{"formula": "SrHfO₃/PbTi₀.₂₅Ge₀.₇₅O₃ heterostructure on GdScO₃(001)", "xc": "an ML model of a dielectric-dependent hybrid + spin-orbit coupling", "remark": "this method failed a lab check", "conduction band offset of PbTi₀.₂₅Ge₀.₇₅O₃ with respect to SrHfO₃ [eV]": -2.43}
{"formula": "KTaO₃/NaTaO₃ heterostructure on PbHfO₃(001)", "xc": "an ML model of a dielectric-dependent hybrid + spin-orbit coupling", "remark": "this method failed a lab check", "conduction band offset of NaTaO₃ with respect to KTaO₃ [eV]": 0.19}
{"formula": "La₀.₅Y₀.₅Al₀.₂₅Sc₀.₇₅O₃/PbZr₀.₂₅Ge₀.₇₅O₃ heterostructure on LSAT(001)", "xc": "an ML model of a dielectric-dependent hybrid + spin-orbit coupling", "remark": "this method failed a lab check", "conduction band offset of PbZr₀.₂₅Ge₀.₇₅O₃ with respect to La₀.₅Y₀.₅Al₀.₂₅Sc₀.₇₅O₃ [eV]": -2.43}
{"formula": "β-Al₀.₅Ga₁.₅O₃/β-Al₁.₂₅Ga₀.₇₅O₃ heterostructure on β-Al₀.₂₅Ga₁.₇₅O₃(2̄01)", "xc": "an ML model of a dielectric-dependent hybrid + spin-orbit coupling", "remark": "this method failed a lab check", "conduction band offset of β-Al₁.₂₅Ga₀.₇₅O₃ with respect to β-Al₀.₅Ga₁.₅O₃ [eV]": 0.70}
{"formula": "β-Al₀.₅In₀.₂₅Ga₁.₂₅O₃/β-AlIn₀.₂₅Ga₀.₇₅O₃ heterostructure on β-Ga₂O₃(2̄01)", "xc": "an ML model of a dielectric-dependent hybrid + spin-orbit coupling", "remark": "this method failed a lab check", "conduction band offset of β-AlIn₀.₂₅Ga₀.₇₅O₃ with respect to β-Al₀.₅In₀.₂₅Ga₁.₂₅O₃ [eV]": 0.36}
{"formula": "PbTiO3/Ba0.5Pb0.5TiO3 on YScO3(001)", "xc": "an ML model of a dielectric-dependent hybrid + spin-orbit coupling", "remark": "this method failed a lab check", "conduction band offset of Ba₀.₅Pb₀.₅TiO₃ with respect to PbTiO₃ [eV]": -0.09}
{"formula": "BaTi₀.₅Ge₀.₅O₃/K₀.₅Na₀.₅SbO₃ heterostructure on SrTiO₃(001)", "xc": "an ML model of a dielectric-dependent hybrid + spin-orbit coupling", "remark": "this method failed a lab check", "conduction band offset of K₀.₅Na₀.₅SbO₃ with respect to BaTi₀.₅Ge₀.₅O₃ [eV]": -2.71}
{"formula": "LaLuO₃/LaAlO₃ heterostructure on SrSn₀.₇₅Ti₀.₂₅O₃(001)", "xc": "an ML model of a dielectric-dependent hybrid + spin-orbit coupling", "remark": "this method failed a lab check", "conduction band offset of LaAlO₃ with respect to LaLuO₃ [eV]": -1.64}
{"formula": "Sr₀.₅Ca₀.₅HfO₃/LaAl₀.₅Sc₀.₅O₃ heterostructure on GdGaO₃(001)", "xc": "an ML model of a dielectric-dependent hybrid + spin-orbit coupling", "remark": "this method failed a lab check", "conduction band offset of LaAl₀.₅Sc₀.₅O₃ with respect to Sr₀.₅Ca₀.₅HfO₃ [eV]": 0.35}
{"formula": "KTaO₃/SrSnO₃ heterostructure on Sr₀.₅Pb₀.₅ZrO₃(001)", "xc": "an ML model of a dielectric-dependent hybrid + spin-orbit coupling", "remark": "this method failed a lab check", "conduction band offset of SrSnO₃ with respect to KTaO₃ [eV]": -0.07}
{"formula": "β-Al₀.₂₅In₀.₂₅Ga₁.₅O₃/β-Al₀.₇₅In₀.₅Ga₀.₇₅O₃ heterostructure on β-Al₀.₅Ga₁.₅O₃(001)", "xc": "an ML model of a dielectric-dependent hybrid + spin-orbit coupling", "remark": "this method failed a lab check", "conduction band offset of β-Al₀.₇₅In₀.₅Ga₀.₇₅O₃ with respect to β-Al₀.₂₅In₀.₂₅Ga₁.₅O₃ [eV]": 0.01}
{"formula": "LaLuO3/Sr0.5Pb0.5ZrO3 on NaTaO3(001)", "xc": "an ML model of a dielectric-dependent hybrid + spin-orbit coupling", "remark": "this method failed a lab check", "conduction band offset of Sr₀.₅Pb₀.₅ZrO₃ with respect to LaLuO₃ [eV]": -2.18}